Estimates for ideal, clean interfaces

| crystal | method | remark | W_sep [J/m2] |
|---|---|---|---|
| film of Na(111) (Im3̄m) on PaIr₃(110) (Pm3̄m) | ML-r²SCAN+rVV10 | - | 2.14 |
| film of Fe₃C(110) (Pnma) on Na₃Sb(0001) (P6₃/mmc) | ML-r²SCAN+rVV10 | this method failed a lab check: work of separation | 0.97 |
| film of Au(100) (Fm3̄m) on CuSe₂(101) (Pnnm) | ML-r²SCAN+rVV10 | - | 1.27 |
| Im-3m W(110) on P4/mbm RbAlF4(100) | ML-r²SCAN+rVV10 | this method failed a lab check: work of separation | 0.55 |
| film of Tc(0001) (P6₃/mmc) on Sb₂Te(0001) (P3̄m1) | ML-r²SCAN+rVV10 | - | 1.92 |
| film of V₃S(100) (I4̄2m) on ZnTe(110) (F4̄3m) | ML-r²SCAN+rVV10 | this method failed a lab check: work of separation | 1.51 |
| film of Co₂FeAl(110) (Fm3̄m) on ZnGa₂O₄(110) (Fd3̄m) | ML-r²SCAN+rVV10 | this method failed a lab check: work of separation | 1.77 |
| film of SrMg(110) (Pm3̄m) on LaScO₃(001) (Pnma) | ML-r²SCAN+rVV10 | this method failed a lab check: work of separation | 1.48 |